Within ML-HSE06 + spin-orbit coupling, a Hg0.0625Mg0.9375S/GaAs0.5Sb0.5 heterostructure on In0.625Al0.375As(001) is found to have a predicted second layer's gap of 0.67 eV. a MgTe/MgS0.1875Se0.8125 heterostructure on CdS(110) was studied in ML-HSE06 + spin-orbit coupling, where its predicted second layer's gap equals 3.77 eV. an In0.5625Ga0.4375As0.5625P0.4375/In0.125Ga0.875As heterostructure on InAs(001) was studied in ML-HSE06 + spin-orbit coupling, where its predicted second layer's gap equals 0.290 eV. In0.1875Al0.25Ga0.5625As/In0.0625Al0.25Ga0.6875As0.5P0.5 on AlAs(001) was studied in ML-HSE06 + spin-orbit coupling, where its predicted second layer's gap equals 1.86 eV. an In0.8125Al0.1875P/In0.625Al0.375As heterostructure on In0.375Al0.625As(001) was studied in ML-HSE06 + spin-orbit coupling, where its predicted second layer's gap equals 1.18 eV. Within ML-HSE06 + spin-orbit coupling, In0.75Ga0.25As/AlAs0.9375Sb0.0625 on GaAs(110) is found to have a predicted second layer's gap of 1.73 eV. Within ML-HSE06 + spin-orbit coupling, a GaAs0.125Sb0.875/AlAs0.4375Sb0.5625 heterostructure on GaSb(001) is found to have a predicted second layer's gap of 1.33 eV. Within ML-HSE06 + spin-orbit coupling, Zn0.4375Cd0.5625Se/InAs0.125P0.875 on Ge(110) is found to have a predicted second layer's gap of 1.23 eV. Within ML-HSE06 + spin-orbit coupling, In0.3125Ga0.6875As/AlAs0.75Sb0.25 on GaAs0.5P0.5(001) is found to have a predicted second layer's gap of 1.18 eV. an In0.6875Al0.125Ga0.1875P/In0.375Al0.625As heterostructure on Al0.5Ga0.5As0.25Sb0.75(001) was studied in ML-HSE06 + spin-orbit coupling, where its predicted second layer's gap equals 1.33 eV. a GaAs0.9375Sb0.0625/Si0.65625Ge0.34375 heterostructure on Ge(001) was studied in ML-HSE06 + spin-orbit coupling, where its predicted second layer's gap equals 0.622 eV. Within ML-HSE06 + spin-orbit coupling, an Al0.5Ga0.5As/Si0.25Ge0.75 heterostructure on Ge0.90625Sn0.09375(001) is found to have a predicted second layer's gap of 0.595 eV. an InP0.5625Sb0.4375/In0.1875Al0.6875Ga0.125Sb heterostructure on InP(001) was studied in ML-HSE06 + spin-orbit coupling, where its predicted second layer's gap equals 0.88 eV. an Al0.125Ga0.875As/In0.375Al0.625P heterostructure on GaAs(001) was studied in ML-HSE06 + spin-orbit coupling, where its predicted second layer's gap equals 2.15 eV. Within ML-HSE06 + spin-orbit coupling, a Zn0.0625Cd0.9375S/In0.5625Al0.4375As0.75P0.25 heterostructure on InP(110) is found to have a predicted second layer's gap of 1.46 eV. Within ML-HSE06 + spin-orbit coupling, In0.5Ga0.5P/Al0.25Ga0.75As0.8125P0.1875 on Si0.75Ge0.25(110) is found to have a predicted second layer's gap of 1.53 eV. an In0.4375Ga0.5625P/In0.1875Ga0.8125P heterostructure on Ge(110) was studied in ML-HSE06 + spin-orbit coupling, where its predicted second layer's gap equals 1.90 eV. a Si0.53125Ge0.46875/Si0.8125Ge0.1875 heterostructure on Si0.75Ge0.25(001) was studied in ML-HSE06 + spin-orbit coupling, where its predicted second layer's gap equals 1.01 eV. a Cd0.0625Zn0.9375O/GaN heterostructure on AlN(0001) was studied in ML-HSE06 + spin-orbit coupling, where its predicted second layer's gap equals 2.92 eV. Within ML-HSE06 + spin-orbit coupling, an Al0.75Ga0.25As/In0.1875Ga0.8125As0.625P0.375 heterostructure on GaAs(001) is found to have a predicted second layer's gap of 1.45 eV. Within ML-HSE06 + spin-orbit coupling, a Zn0.1875Cd0.8125Se/Cd0.8125Mg0.1875Te heterostructure on ZnTe(001) is found to have a predicted second layer's gap of 1.40 eV. Within ML-HSE06 + spin-orbit coupling, a GaAs0.0625Sb0.9375/GaSb heterostructure on InP(001) is found to have a predicted second layer's gap of 0.66 eV. an AlAs/Al0.8125Ga0.1875As0.1875P0.8125 heterostructure on GaAs(001) was studied in ML-HSE06 + spin-orbit coupling, where its predicted second layer's gap equals 1.85 eV. Within ML-HSE06 + spin-orbit coupling, Si0.0625Ge0.84375Sn0.09375/GaAs on Si0.25Ge0.75(001) is found to have a predicted second layer's gap of 1.25 eV.